Neural-network predictions for real and hypothetical materials.

TiAl(101) on Al-ended AlB2(0001) (aluminium diboride structure) | ML-r2SCAN+rVV10 (remark: this method failed a lab check) | work of separation 3.41 J m⁻²